formula & method & interfacial energy σ [J/m2] \\
\hline
Zr$_3$Ir contact to Si (001), with Ir segregated at the interface & ML-r²SCAN & -0.63 \\
Er$_5$Si$_3$ contact to Si (001), with La segregated at the interface & ML-r²SCAN & 0.37 \\
YCu$_2$ contact to ZnO (0001) & ML-r²SCAN & -4.09 \\
TiNi contact to Si (001), with Ge segregated at the interface & ML-r²SCAN & 0.07 \\
YPt$_2$ contact to Si (111) & ML-r²SCAN & -0.18 \\
TaMoN contact to AlGaAs$_2$ (001) & ML-r²SCAN & 0.37 \\
Ca5Sb3 on AlGaN2(0001) & ML-r²SCAN & 1.13 \\
ErPt$_3$ contact to GaN (0001) & ML-r²SCAN & 1.17 \\
Hf$_2$Si contact to AlP (001) & ML-r²SCAN & 0.81 \\
Zn on ZnO(000-1) & ML-r²SCAN & 0.79 \\
ZrPt$_3$ contact to GaN (10-10) & ML-r²SCAN & 1.37 \\
V$_3$Ir contact to CdZnTe$_2$ (001) & ML-r²SCAN & 1.56 \\
TaSn$_2$ contact to AlN (0001) & ML-r²SCAN & 2.02 \\
ScZn contact to GaSb (001) & ML-r²SCAN & -0.17 \\
Ti$_2$Pd contact to N-terminated diamond (001) & ML-r²SCAN & 1.16 \\
Pt$_2$Sn$_3$ contact to Si (001), with Ti segregated at the interface & ML-r²SCAN & 0.45 \\